formula  space group  functional  E_coh per atom [eV/atom]
Ca(HF2)2  C2, No. 5  ML-r2SCAN+rVV10  4.3
CaEuBr4  P2/m  ML-r2SCAN+rVV10  4.0
Ba3Sc3CuAu4  Cmcm  ML-r2SCAN meta-GGA  3.8
intermetallic Hf5Zn  Cmmm, No. 65  ML-r2SCAN meta-GGA  5.6
HoBi2O4Br  Pbam, No. 55  ML-r2SCAN meta-GGA  4.8
Ga3InC3  I41/amd  ML-r2SCAN meta-GGA  4.4
CaHgO2 (calcium mercury oxide)  P-4m2, No. 115  ML-r2SCAN meta-GGA  3.7
intermetallic Mg12Sc6ZnIn3  I4/mmm, No. 139  ML-r2SCAN meta-GGA  2.6
intermetallic ZnFe4Ga  Cmmm, No. 65  ML-r2SCAN meta-GGA  3.8
Ba2AuNb3  P-4m2  ML-r2SCAN+rVV10  4.7
SrCaAlPaO6  R3, No. 146  ML-r2SCAN meta-GGA  6.6
PbRe2O5 (lead rhenium oxide)  P21/c, No. 14  ML-r2SCAN meta-GGA  5.6